amorphous (Bi2O3)0.528(K2O)0.324(MgO)0.148; ML-r2SCAN with HSE06's shift (remark: a learned potential made the glass; this method failed a lab check); predicted Tauc gap 2.98 eV
CoTcTiGe (space group #216); ML-r²SCAN; predicted band gap 0.18 eV
monolayer ZrNCl on Zn(10-10); ML-r2SCAN+rVV10 with HSE06 band edges (remark: this method failed a lab check); electron barrier 0.21 eV
fcc Rh, aluminum dissolved at low concentration; ML-r²SCAN; heat of solution from its element -2.01 eV